Surrogate-model predictions

Formula	Theory	Remark	W_sep [J m-2]
TiRe(100) on KPrTe2(10-14)	ML-predicted r2SCAN+rVV10	this method failed a lab check: work of separation	1.79
ScAs(100) on tetragonal MoO2(100)	ML-predicted r2SCAN+rVV10	-	1.2
fcc Co(100) on SrPd5(0001)	ML-predicted r2SCAN+rVV10	-	3.51
CoSi2(110) on GeSe(001)	ML-predicted r2SCAN+rVV10	this method failed a lab check: work of separation	1.06
FePt(101) on Ba2ZnN2(110)	ML-predicted r2SCAN+rVV10	this method failed a lab check: work of separation	1.84
interface between Sr(111) and Nb-terminated NbB2(0001)	ML-predicted r2SCAN+rVV10	this method has passed no lab check, and failed one on pairs that react	1.9
I4/mmm Ca2ZnN2(110) on P-421m BaS3(001)	ML-predicted r2SCAN+rVV10	-	0.36
Th(111) on TaSi2(0001)	ML-predicted r2SCAN+rVV10	-	3.24